Surrogate-model predictions

* molybdenite (MoS2) [P63/mmc], Nb on Mo's site next to interstitial F: ML-HSE06 neutral binding energy 0.02 eV
* m-HfO2, substitutional B on the Hf sublattice paired with Li at a Hf site: surrogate HSE06 (remark: shallow levels aren't counted) ε(0/-1) measured down from the conduction band edge 4.53 eV
* c-In2O3, nearest-neighbour configuration of Cu substituting for In and one Ca atom in place of a host In atom: surrogate HSE06 association energy for Ca_In(0) + Cu_In(+1) → Ca_In–Cu_In(+1) 0.88 eV
* wurtzite GaN [P63mc], Ga_i-Na_i pair: ML-estimated HSE06 neutral binding energy 0.32 eV
* rutile (TiO2), 1NN complex of Ga occupying one Ti site with a single P atom replacing Ti: ML-predicted HSE06 (remark: shallow levels aren't counted) +2/0 ionization level above the VBM 0.33 eV
* beta-Si3N4, Ca_Si-Hf_Si complex: ML-HSE06 (remark: shallow levels aren't counted) position of the 0/-1 level above the VBM 1.45 eV
* bixbyite Y2O3, substitutional Mo on the Y site adjacent to one N atom in an interstitial position: estimated HSE06 (remark: shallow levels aren't counted) (+2/+1) level measured from the valence band maximum 2.36 eV
* fluorite CaF2, complex of a Cl atom occupying a F site and Sb replacing a Ca atom: estimated HSE06 (remark: shallow levels aren't counted) +2/+1 level, VBM-referenced 1.11 eV
* wurtzite AlN, Cl occupying one N site paired with Be on the Al sublattice at nearest-neighbour distance: estimated HSE06 binding energy (positive if they attract) (Fermi level at mid-gap) 2.26 eV
* alpha-quartz SiO2, nearest-neighbour configuration of one O atom in an interstitial position and the Si interstitial: ML-HSE06 complex binding energy, O_i(-1) + Si_i(+2) → O_i–Si_i(+1) 4.81 eV
* Hf0.5Zr0.5O2 in hafnia's polar orthorhombic form, with Hf and Zr in alternate (001) planes, Zr_Hf substitution beside indium on the hafnium site: surrogate HSE06 binding energy (positive if they attract) (Fermi level at mid-gap) 0.04 eV
* diamond cubic Si [Fd-3m], N_i interstitial beside a V_Si vacancy: ML-HSE06 (remark: shallow levels aren't counted) 0/-1 level, VBM-referenced 0.78 eV
* zinc-blende GaAs, chromium atom at an interstitial site beside a cobalt atom at an interstitial site: ML-estimated HSE06 association energy for Co_i(+1) + Cr_i(+1) → Co_i–Cr_i(+2) -0.06 eV
* NiSi, vacancy-assisted Ti on Si sites (with V_Si), orthorhombic: ML-predicted r2SCAN migration enthalpy 1.66 eV
* MgO [Fm-3m], complex of titanium substituting for magnesium and titanium on the magnesium site: estimated HSE06 binding energy with the Fermi level at mid-gap -0.23 eV
* wurtzite ZnO, Ca occupying one Zn site and N at a site normally held by O side by side: ML-predicted HSE06 binding energy (positive if they attract) (Ca_Zn(0) + N_O(+3) → Ca_Zn–N_O(+3)) 0.16 eV
* zinc-blende ZnTe, complex of a boron atom occupying a zinc site and hafnium replacing a zinc atom: ML-estimated HSE06 (remark: shallow levels aren't counted) transition level above valence band (+3/+1) 1.12 eV
* sinoite (Si2N2O), Se replacing a N atom next to a H_i interstitial: estimated HSE06 binding energy (attraction positive) for Se_N(+1) + H_i(-1) → Se_N–H_i(0) 1.74 eV
* β-Ga2O3, N on O's site next to interstitial N: ML-predicted HSE06 fixed-charge binding energy (q = 0) 1.61 eV
* GaSb [F-43m], substitutional Ti on the Ga sublattice diffusing with a Ga vacancy with charge +2, zinc-blende: surrogate HSE06 migration barrier 1.71 eV
* monoclinic ZrO2, one Be atom in place of a host Zr atom immediately neighbouring one Na atom in an interstitial position: surrogate HSE06 energy lowering upon pairing, Be_Zr(0) + Na_i(+1) → Be_Zr–Na_i(+1) 1.13 eV
* SiC, Si-site Cl with an adjacent Si vacancy in the +1 charge state, 3C: estimated r2SCAN kinetic barrier to long-range diffusion 5.37 eV
* cubic BN, Mg in place of one B atom next to a Sn_B substitution: ML-HSE06 pair binding energy for a Fermi level at the valence band's top 0.42 eV
* rutile SnO2 [P42/mnm], single Na interstitial next to a single Al atom replacing Sn: ML-estimated HSE06 (remark: shallow levels aren't counted) energy of the +1/0 transition above the valence band top 0.37 eV